Note: every value here is a machine-learned estimate of the named method's result; none was calculated or measured. Some random noise has been added.

With the ML-estimated HSE functional, the complex binding energy for neutral defects (positive if bound) for the Ru_Sn–C_Sn center in cassiterite (O2Sn) works out to 0.55 eV.
According to ML-estimated HSE, the complex binding energy for neutral pair from neutral constituents (isolated defects minus complex) for a pair made of a rhenium substitutional on gallium and a nitrogen vacancy defect (Re_Ga–v_N) in wurtzite gallium nitride equals 1.2 eV.
The ML-estimated HSE number for the binding energy (positive if they attract) (between neutral defects) of Al_Zr-N_i in baddeleyite (O2Zr) is about 1.7 eV.
The predicted binding energy (positive if they attract) (between neutral defects) for the Ge–N complex ($\mathrm{Ge_{Cd}}$–$\mathrm{N_{Te}}$) in CdTe, using ML-estimated HSE, is 2.03 eV.
Turning to Cl on O's site next to Zr on Ti's site in anatase TiO2 (I41/amd), the ML-estimated HSE pairing energy (neutral defects, positive = bound) amounts to about 1.5 eV.
When Pd on Ga's site next to interstitial Mn in β-Ga2O3 (C2/m) is treated with ML-estimated HSE, the binding energy (positive if they attract) (between neutral defects) is about 1.61 eV.
At the ML-estimated HSE level, the binding energy (positive means attraction) for neutral pair from neutral constituents for a Ba_B-W_B pair in zinc-blende boron nitride is 1.3 eV.
The ML-estimated HSE data give the pair binding energy (isolated defects minus complex) for neutral pair from neutral constituents for a substitutional Hf impurity at the La site next to a substitutional Ti impurity at the Al site in rhombohedral perovskite lanthanum aluminum oxide as 0.38 eV.
We consider an O substitutional on Se paired with a Pd substitutional on Zn in zinc(II) selenide, for which the ML-estimated HSE pair binding energy for neutral pair from neutral constituents (positive = bound) is 0.9 eV.
Entry for N on O's site next to interstitial Co in InGaZnO4 (P2/m, an ordered alloy): ML-estimated HSE E_bind (> 0 is attractive) for neutral defects = 2.6 eV.
The ML-estimated HSE functional places the binding energy (positive if they attract) (between neutral defects) for vanadium replacing Cd complexed with Zn replacing Cd in cubic cadmium telluride at 0.8 eV.
